Machine-learning estimates, not calculations

tetragonal NbAs (001) grown on antifluorite Rh2P (111) | ML-predicted r²SCAN+rVV10 | work per unit area to separate the interface into two free surfaces: 4.2 J/m2
tetragonal HfSiS (001) grown on face-centered cubic Pt (111) | ML-predicted r²SCAN+rVV10 | work per unit area to separate the interface into two free surfaces: 1.8 J/m2
orthorhombic Ir2Si (100) grown on cubic GaP (100) | ML-predicted r²SCAN+rVV10 (remark: this method failed a lab check: work of separation) | work per unit area to separate the interface into two free surfaces: 3.8 J/m2
orthorhombic Pd3S (001) grown on hexagonal ZrB2 (0001) | ML-predicted r²SCAN+rVV10 | work per unit area to separate the interface into two free surfaces: 4.5 J/m2
FeSi-type RhSi (110)/Tl (0001) interface | ML-predicted r²SCAN+rVV10 (remark: this method has passed no lab check, and failed one on pairs that react) | reversible work per unit area to separate the interface into two free surfaces: 1.4 J/m2
Pnnm PtGe2(010) on Fm-3m Pt(111) | ML-predicted r²SCAN+rVV10 | work per unit area to separate the interface into two free surfaces: 3.3 J/m2
orthorhombic NiSi (011) grown on cubic LaZn (110) | ML-predicted r²SCAN+rVV10 | work per unit area to separate the interface into two free surfaces: 3.1 J/m2
CuAu-type NbIr (110) grown on α-CaF2 (111) | ML-predicted r²SCAN+rVV10 (remark: this method failed a lab check: work of separation) | work per unit area to separate the interface into two free surfaces: 0.8 J/m2
monazite-type LaPO4 (001)/Sc (0001) interface | ML-predicted r²SCAN+rVV10 (remark: this method failed a lab check: a work of adhesion's change between two substrates) | reversible work per unit area to separate the interface into two free surfaces: 1.5 J/m2
tetragonal NbAs (001) grown on cubic Laves phase YRh2 (111) | ML-predicted r²SCAN+rVV10 | work per unit area to separate the interface into two free surfaces: 3.3 J/m2
orthorhombic LaFeO3 (100) grown on orthorhombic Sb2S3 (100) | ML-predicted r²SCAN+rVV10 | work per unit area to separate the interface into two free surfaces: 0.5 J/m2
hexagonal AlN (10-10) grown on orthorhombic BaBr2 (001) | ML-predicted r²SCAN+rVV10 | work per unit area to separate the interface into two free surfaces: 0.7 J/m2
cubic LaMg2 (100) grown on orthorhombic KO (110) | ML-predicted r²SCAN+rVV10 (remark: this method failed a lab check: work of separation) | work per unit area to separate the interface into two free surfaces: 1.5 J/m2
ε-Ni3N (0001) grown on tetragonal CdAs2 (100) | ML-predicted r²SCAN+rVV10 (remark: this method failed a lab check: work of separation) | work per unit area to separate the interface into two free surfaces: 2.4 J/m2
hexagonal Ta2AlC (0001) grown on cubic GaAs (111)B | ML-predicted r²SCAN+rVV10 (remark: this method failed a lab check: work of separation) | work per unit area to separate the interface into two free surfaces: 3.5 J/m2
hexagonal MoS2 (0001) grown on γ-KNO3 (11-20) | ML-predicted r²SCAN+rVV10 | work per unit area to separate the interface into two free surfaces: 0.3 J/m2
face-centered cubic Pt (100) grown on cubic SrMg (100) | ML-predicted r²SCAN+rVV10 | work per unit area to separate the interface into two free surfaces: 4.4 J/m2
trigonal ZrTe2 (0001) grown on tetragonal Mo5Ge3 (110) | ML-predicted r²SCAN+rVV10 | work per unit area to separate the interface into two free surfaces: 1.1 J/m2
Pu2C3-type Y2C3 (100) grown on tetragonal TiAlN2 (110) [rock salt (100)] | ML-predicted r²SCAN+rVV10 | work per unit area to separate the interface into two free surfaces: 1.4 J/m2
Pm-3m TiIr3(100) on Fd-3m ZnGa2O4(100) | ML-predicted r²SCAN+rVV10 (remark: this method failed a lab check: work of separation) | work per unit area to separate the interface into two free surfaces: 2.8 J/m2
cubic Mo3Ga (110) grown on orthorhombic inverse perovskite Sr3SiO (010) | ML-predicted r²SCAN+rVV10 (remark: this method failed a lab check: work of separation) | work per unit area to separate the interface into two free surfaces: 1.9 J/m2
B-terminated aluminium diboride-type NbB2 (0001)/Pt (111) interface | ML-predicted r²SCAN+rVV10 (remark: this method has passed no lab check, and failed one on pairs that react) | reversible work per unit area to separate the interface into two free surfaces: 4 J/m2
rhombohedral MgAl2Se4 (0001) grown on cubic BeS (110) | ML-predicted r²SCAN+rVV10 | work per unit area to separate the interface into two free surfaces: 0.2 J/m2
Fm-3m Al(110) on P42/ncm AuI(001) | ML-predicted r²SCAN+rVV10 (remark: this method failed a lab check: work of separation) | work per unit area to separate the interface into two free surfaces: 0.3 J/m2